Properties predicted by machine learning for possibly hypothetical materials (not first-principles results).

With ML-r2SCAN, quasi-harmonic to first order, we obtain for CuZnV₄O₁₂ (copper zinc vanadium oxide) (space group P1) a r²SCAN orientation-averaged coefficient of linear thermal expansion at 300 K of 5 ×10⁻⁶ K⁻¹.
With ML-HSE06, we obtain for RbTlGeS3 (space group C2/m) an estimated VBM–CBM gap of 2.7 eV.
Calculations on the interface of PbZr₀.₂₅Ti₀.₇₅O₃ with BiYO₃ grown on BiScO₃(001) with an ML model of a dielectric-dependent hybrid + spin-orbit coupling (remark: this method failed a lab check) yield a CBM of BiYO₃ relative to PbZr₀.₂₅Ti₀.₇₅O₃ of 1.3 eV.
With ML-r2SCAN+rVV10, we obtain for the orthorhombic WTe₂(001)/hexagonal Si₃N₄(0001) interface (remark: this method failed a lab check) an ideal work of separation (W_sep) of 0.6 J/m^2.
Calculations on K2CeS3 (space group C2/m) with ML-r2SCAN+rVV10 yield a r2SCAN-BTE orientationally averaged lattice thermal conductivity at 300 K in the isotopically pure limit of 2.5 W/m-K.
Calculations on an orthorhombic Pd₃S(110)/NaCl-type TbN(100) stack with ML-r2SCAN+rVV10 with HSE06 band edges (remark: this method failed a lab check; 4f levels left out) yield an electron barrier height of 0.1 eV.
With ML-r2SCAN with hybrid band edges, we obtain for the a-Ti₀.₆Si₀.₄O₁.₂₂N₀.₅₂/1L-WSe₂ interface (remark: a learned potential made the glass; this method failed a lab check) a CBO (Ti₀.₆Si₀.₄O₁.₂₂N₀.₅₂ relative to WSe₂) of 0.0 eV.
With ML-r2SCAN+rVV10, we obtain for Fm-3m Pt(111) on Fm-3m TaN(100) (remark: this method failed a lab check) an ideal work of separation (W_sep) of 4.0 J/m^2.
With ML-HSE06, we obtain for the (100) surface of RhGa2AsSe2 (space group I-4m2) (from the bulk band edges) an ionization energy of 5.2 eV.
With ML-r2SCAN with HSE06 band edges, we obtain for interstitial O in BaCaAl4O8 (space group Imm2) (remark: further charges may be stable) a (+1/0) charge transition level above the VBM of 0.9 eV.
Calculations on Mn₃Hg₃TePbSe₁₂ (space group P1̄) with ML-r2SCAN+rVV10 yield an estimated VBM–CBM gap of 0.0 eV.
With ML-r2SCAN+rVV10 with HSE06 band edges, we obtain for a hexagonal Ti(101̄0)/orthorhombic PbO(100) stack (remark: this method failed a lab check) an electron barrier height of 0.4 eV.
Calculations on a (100)-oriented surface of Pd₅Cu₄Au intermetallic (space group P4/mmm) with ML-RPBE yield an E_ads(S) from RPBE of -1.3 eV.
Calculations on Ni(BrO3)2 (space group P3) with ML-r2SCAN+U yield a G-modulus of 19 GPa.
With ML-r²SCAN, we obtain for NaTlCaLu₄O₈ (space group P2₁) a G-modulus of 57 GPa.
With ML-r²SCAN, we obtain for a-(TiO₂)₀.₆₅₈(Ta₂O₅)₀.₁₉₃(Nb₂O₅)₀.₀₅(BaO)₀.₀₉₉ (remark: a learned potential made the glass) a total dielectric constant (electronic + ionic) of 24.
With ML-r2SCAN+rVV10 with HSE06 band edges, we obtain for substitutional fluorine on the selenium site in SrAsSe₃ (space group P2₁/c) (at the allowed chemical potentials that minimize its formation energy) (remark: further charges may be stable) a formation energy ΔEf with the Fermi level at the center of the bandgap of 1.3 eV.
With ML-r2SCAN+rVV10, we obtain for a-Ge₈₉B₁₁ (2.219 g/cm3) (remark: a learned potential made the glass) an energy of formation ΔEf of 0.4 eV/atom.
Calculations on the CoGa₃/Ge(111) interface with ML-r2SCAN with HSE06 band edges (remark: this method failed a lab check) yield an electron barrier height of 0.6 eV.
Calculations on the monoclinic InTaO₄(111̄)/monoclinic NdCuS₂(001) heterojunction with ML-r2SCAN+rVV10 with HSE06 band edges (remark: 4f levels left out) yield a VBM of InTaO₄ relative to NdCuS₂ of -2.9 eV.
With ML-r²SCAN, we obtain for a-Li₅₂Ti₄₂Mg₆ (remark: a learned potential made the glass) a total dielectric constant (electronic + ionic) of 13.
With ML-r2SCAN with hybrid band edges, we obtain for the a-Si₀.₇Y₀.₃O₁.₈₅/GaN interface (remark: a learned potential made the glass; this method failed a lab check) a CBO (Si₀.₇Y₀.₃O₁.₈₅ relative to GaN) of 3.3 eV.
With ML-r²SCAN, we obtain for Mn₃W/a-HfSiO₄, with 2 O/nm² at the interface (remark: a learned potential made the glass) a W_sep (unrelaxed) of 1.6 J/m^2.
Calculations on LiMgTa4N6 (space group P3112) with ML-r²SCAN yield a ΔEf of -1.3 eV/atom.